Estimates from a network trained on simulations for materials that may not exist (not simulated directly).

When Ba10Na20Ca5In6Ag9 in P3m1 is calculated with ML-r2SCAN+rVV10, the ωp,min is 1.26 eV.